Estimates, from a fitted model

For each compound: ML-estimated cell parameter c [ångströms]; ML-estimated characteristic Debye temperature [K]
LaAg0.28Au0.72Sb2 (P4/nmm) | 11.9 230
As₄BeGe₂Mg (I4̄2m) | 11.5 350
AuGaSm (P6₃/mmc) | 5.6 250
BH₆Nd (R3̄m) | 9.3 410
AsBaRb (P4/nmm) | 8.7 150
CsF₆NiSr (P3̄1c) | 9.1 230
BSr (P4/mmm) | 9.9 290
RbNa2Si12B3O30 (P6/mcc) | 11.8 590
Ba₃F₄P₂S₄ (I4/mmm) | 12.2 230
As7Co10.8Rh1.2Tb2 (P63/m) | 3.91 360
NdNiPb (P6₃mc) | 5.3 210
Mn₀.₉₂Zn₀.₀₈TiO₃ (R3̄) | 14.8 560
O₀.₉₅S₀.₀₅ (R3̄m) | 12.3 210
Cl₁₂S₂Ti (R3̄c) | 12.9 160
Cu₀.₂Mg₀.₈Ru₂O₄ (P4₂/mbc) | 9.9 440
ClGaO₄Y₂ (P4/mmm) | 9.4 410
Li4HfGe2 (R-3m) | 18.3 320
Nd3Ni2Ga2N3 (I4/mmm) | 16.5 310
GaHSe (P4/nmm) | 7.3 210
SnTm₃V₂ (R3̄m) | 10.6 240
TiCo6GaSi5 (P6/mmm) | 7.3 570
B₂Mn₃.₁Mo₁.₉Si (I4/mcm) | 8.3 580
CaZnCu (P63mc) | 6.2 270
F₆LiMg (R3̄m) | 14.1 380